Predictions of a model fitted to DFT for materials that may not exist (not first-principles results)

NbN(100)/1L-phosphorene contact; ML-r2SCAN+rVV10; unrelaxed work of separation: 1.6 J/m²
NbSe2/1L-h-BN contact; ML-r2SCAN+rVV10; unrelaxed work of separation: 0.3 J/m²
monolayer Bi2Se3 on Ti3C2Cl2; ML-r2SCAN+rVV10; unrelaxed work of separation: 0.2 J/m²
NbS2/1L-ZrSe2 contact; ML-r2SCAN+rVV10; unrelaxed work of separation: 0.3 J/m²